Surrogate-model predictions

compound, space group, case, method, result
"crystalline InGaZnO4, with Ga and Zn ordered in rows", -, substitutional Ge on the Ga sublattice beside Ga replacing a Zn atom, ML-HSE06, binding energy with the Fermi level at the valence band's top -0.35 eV
diamond cubic Si, Fd-3m, P substituting for Si as a nearest neighbour of an extra Ni atom between lattice sites, ML-predicted HSE06, binding energy with the Fermi level at the conduction band's bottom -0.07 eV
β-Si3N4, -, N on Si's site next to Te on N's site, estimated HSE06, neutral complex dissociation energy 5.91 eV
wurtzite GaN, -, W at a site normally held by Ga next to Fe at a site normally held by Ga, surrogate HSE06, E_B (neutral) 0.89 eV
α-Al2O3, -, Fe on the Al site next to a Te atom occupying an O site, ML-predicted HSE06, "complex binding energy, Fe_Al(0) + Te_O(+1) → Fe_Al–Te_O(+1) 1.27 eV"
3C-SiC, -, nearest-neighbour pair of a single Na interstitial and Mg occupying one Si site, ML-HSE06, pair binding energy at total charge 0 0.95 eV
wurtzite ZnO, P63mc, Ca on Zn's site next to Cl on O's site, ML-predicted HSE06, binding energy with pair and constituents neutral -0.08 eV
wurtzite AlN, P63mc, nearest-neighbor pair of a Fe atom occupying an Al site and a C_N substitution, ML-HSE06, binding energy (attraction positive) for C_N(-1) + Fe_Al(0) → C_N–Fe_Al(-1) 0.36 eV